Predictions of a model fitted to DFT

We ran ML-r²SCAN with hybrid band edges on an a-Ba₀.₇Si₀.₃O₁.₃/GaN gate stack (remark: a learned potential made the glass; this method failed a lab check) and found that its conduction band step from the semiconductor to the insulator is 1.71 eV.
We ran ML-r²SCAN with hybrid band edges on an a-Zr₀.₇Y₀.₃O₁.₈₅/GaN gate stack (remark: a learned potential made the glass; this method failed a lab check) and found that its conduction band step from the semiconductor to the insulator is 1.40 eV.
When an a-Ba₀.₇Ge₀.₃O₁.₃/4H-SiC gate stack is calculated with ML-r²SCAN with hybrid band edges (remark: a learned potential made the glass; this method failed a lab check), the conduction band step from the semiconductor to the insulator is 0.15 eV.
We ran ML-r²SCAN with hybrid band edges on an a-Ti₀.₅Y₀.₅O₁.₀₇N₀.₄₆/Ga₂AsP gate stack (remark: a learned potential made the glass; this method failed a lab check) and found that its conduction band step from the semiconductor to the insulator is 0.56 eV.
When an a-Al₀.₈Ba₀.₂O₁.₄/GaSb gate stack is calculated with ML-r²SCAN with hybrid band edges (remark: a learned potential made the glass; this method failed a lab check), the conduction band step from the semiconductor to the insulator is 2.36 eV.
When amorphous Sc0.7Ta0.3O1.8 on GaAs is calculated with ML-r²SCAN with hybrid band edges (remark: a learned potential made the glass; this method failed a lab check), the conduction band step from the semiconductor to the insulator is 1.77 eV.
When amorphous Ga0.6Zr0.4O1.24N0.31 on GaN is calculated with ML-r²SCAN with hybrid band edges (remark: a learned potential made the glass; this method failed a lab check), the conduction band step from the semiconductor to the insulator is 0.91 eV.
We ran ML-r²SCAN with hybrid band edges on an a-Tb₀.₈Mg₀.₂O₁.₄/GaN gate stack (remark: a learned potential made the glass; this method failed a lab check; 4f levels left out) and found that its conduction band step from the semiconductor to the insulator is 1.26 eV.
We ran ML-r²SCAN with hybrid band edges on an a-Ga₀.₇Sc₀.₃O₁.₅/Si gate stack (remark: a learned potential made the glass; this method failed a lab check) and found that its conduction band step from the semiconductor to the insulator is 0.17 eV.
When an a-In₀.₅Si₀.₅N₁.₁₇/GaN gate stack is calculated with ML-r²SCAN with hybrid band edges (remark: a learned potential made the glass; this method failed a lab check), the conduction band step from the semiconductor to the insulator is -0.32 eV.
When amorphous Al0.5Ca0.5O0.76N0.33 on monolayer WSe2 is calculated with ML-r²SCAN with hybrid band edges (remark: a learned potential made the glass; this method failed a lab check), the conduction band step from the semiconductor to the insulator is 2.09 eV.
We ran ML-r²SCAN with hybrid band edges on an a-Zn₀.₆Ho₀.₄O₁.₂/4H-SiC gate stack (remark: a learned potential made the glass; this method failed a lab check; 4f levels left out) and found that its conduction band step from the semiconductor to the insulator is -1.12 eV.